These calculated values have been blurred a little, so none is exact

Q: What does approximate r2SCAN give for Na_Mg bound to a nearest-neighbour Mg vacancy [-3] in rock-salt MgO (remark: The guest and the vacancy have formal charges of one sign, so they may repel, and be kept together only by the definition)?
A: The rate-limiting migration barrier (in all three dimensions) is 1.84 eV.

Q: What does approximate HSE06 give for Ga substituting for Al as a nearest neighbour of one Ga atom in place of a host Al atom in θ-Al2O3 (remark: some electrons of Ga_Al–Ga_Al(-2) may be the host's own; the host may rearrange around Ga_Al–Ga_Al(-2))?
A: The complex binding energy, Ga_Al(0) + Ga_Al(0) + 2 e⁻ → Ga_Al–Ga_Al(-2) is 0.14 eV.